Machine-learning estimates, not calculations

compound & functional & remark & work of separation [J/m²] \\
\hline
Pnnm CrB₄(001) on a P3̄m1 MgI₂(0001) substrate & surrogate r2SCAN+rVV10 & this method failed a lab check: work of separation & 0.4 \\